ML estimates for real and hypothetical materials:

When BrCu2HgI3 (Cm) is calculated with ML-r2SCAN+rVV10, the predicted band gap is 0.6 eV.
When N2O3Si3 (Pbam) is calculated with ML-r²SCAN, the predicted band gap is 5.5 eV.
We ran ML-r2SCAN+rVV10 on Ga5NaTe8 (P-4) and found that its predicted band gap is 1.1 eV.
We ran ML-r²SCAN on FeS2 (P-421m) and found that its predicted band gap is 0.6 eV.
When Hf3Pd4 (R-3) is calculated with ML-r²SCAN, the predicted band gap is 0.0 eV.
We ran ML-r²SCAN on RhCuB (Fdd2) and found that its predicted band gap is 0.0 eV.
We ran ML-r²SCAN on B9Co5Fe3Ni3Ta3 (P-42m) and found that its predicted band gap is 0.0 eV.
When Mo14NbV (Cmmm) is calculated with ML-r²SCAN, the predicted band gap is 0.0 eV.
We ran ML-r²SCAN on Ba4CdIr2O10 (P212121) and found that its predicted band gap is 0.3 eV.
We ran ML-r2SCAN+rVV10 on KNaSSe2V (P1) and found that its predicted band gap is 0.7 eV.
We ran ML-TASK on CdCl9Cr3Cs2I3In2 (P-1) and found that its predicted band gap is 1.2 eV.
We ran ML-r²SCAN on Al2As4CdCs2K2 (Pccm) and found that its predicted band gap is 1.4 eV.